Surrogate-model predictions

Within ML-r2SCAN, the H_Si-V_Si pair with charge +1 in SiC (F-43m) (3C) is found to have a migration energy of 3.05 eV.
Within ML-r2SCAN, the interstitial Y atom carrying total charge +1 in wurtzite AlN is found to have a migration enthalpy of 1.45 eV.
Ta migration by the interstitial mechanism in BeO (P63mc) (wurtzite, charge +5) was studied in surrogate HSE06, where its kinetic barrier to long-range diffusion equals 2.77 eV.
Within ML-predicted HSE06, In atom at an interstitial site in the +1 charge state in HfO2 (polar orthorhombic) is found to have a long-range migration barrier of 1.7 eV.